Machine-learning estimates, not calculations

crystal & space group & system & method & result \\
\hline
HfZrO4 & Pc & W substituting for Hf immediately neighbouring the V_Zr defect, an ordered alloy & surrogate HSE06 & binding energy when E_F lies at the conduction band's bottom -1.41 eV \\
crystalline InGaZnO4, with Ga and Zn ordered in rows & - & Sb atom occupying an In site beside Be on the Ga site & ML-predicted HSE06 & defect-pair binding energy for Be_Ga(-1) + Sb_In(+2) → Be_Ga–Sb_In(+1) 0.68 eV \\
anatase TiO2 & - & F interstitial directly beside the Li interstitial & estimated HSE06 & binding energy (positive if they attract) (F_i(+1) + Li_i(+1) → F_i–Li_i(+2)) 0.15 eV \\
zircon, ZrSiO4 & - & nearest-neighbor pair of Se replacing an O atom and O substituting for Zr & ML-HSE06 & charge-conserving binding energy for O_Zr(-1) + Se_O(0) → O_Zr–Se_O(-1) 1.95 eV \\
4H-SiC & P63mc & I on Si's site next to interstitial Cu & surrogate HSE06 & complex binding energy for total charge +4 -1.22 eV \\
2H-WSe2 & - & nearest-neighbour pair of interstitial F and the Be-on-W substitution & ML-estimated HSE06 & binding energy of the -2 complex 0.06 eV \\
tungstenite (WS2) & P63/mmc & nitrogen replacing a sulfur atom beside germanium substituting for tungsten & ML-predicted HSE06 & binding energy (positive if they attract) (Ge_W(0) + N_S(-1) → Ge_W–N_S(-1)) 0.07 eV \\
CuAu-I ordered InGaAs2 & - & Zn on In's site next to interstitial O, an ordered alloy & ML-estimated HSE06 & defect-pair binding energy for Zn_In(-1) + O_i(0) → Zn_In–O_i(-1) 0.12 eV \\
diamond cubic Si & Fd-3m & complex of gold in place of one silicon atom and substitutional gold on the silicon sublattice & ML-HSE06 & binding energy of the -1 complex 1.57 eV \\
hafnon (HfSiO4) & - & As_Si substitutional defect adjacent to one Sb atom in place of a host Si atom & estimated HSE06 & pair binding energy at total charge -2 0.14 eV \\
α-quartz GeO2 & P3121 & nearest-neighbor pair of substitutional Ca on the Ge sublattice and Al in place of one Ge atom & ML-HSE06 & binding energy for Al_Ge(-1) + Ca_Ge(-2) → Al_Ge–Ca_Ge(-3) -1.52 eV \\
h-BN & - & H at an interstitial site paired with Zn at a site normally held by B at nearest-neighbour distance & estimated HSE06 & binding energy of the +1 complex 1.34 eV \\
ferroelectric orthorhombic HfO2 & - & Y on the Hf sublattice adjacent to one Li atom in an interstitial position & ML-predicted HSE06 & fixed-charge binding energy for Y_Hf(-1) + Li_i(-1) → Y_Hf–Li_i(-2) 0.12 eV \\
zinc-blende InP & - & As on In's site next to C on P's site & ML-estimated HSE06 & energy gain upon As_In(+2) + C_P(-1) → As_In–C_P(+1) 0.93 eV \\
beta-Si3N4 & P63/m & substitutional Sn on the Si sublattice paired with a Li_i interstitial & ML-predicted HSE06 & binding energy (positive if they attract) (Sn_Si(-2) + Li_i(+1) → Sn_Si–Li_i(-1)) 1.97 eV \\
zinc-blende SiGe & - & phosphorus replacing a germanium atom paired with interstitial carbon, an ordered alloy & ML-estimated HSE06 & binding energy (positive if they attract) (between neutral defects) 1.17 eV \\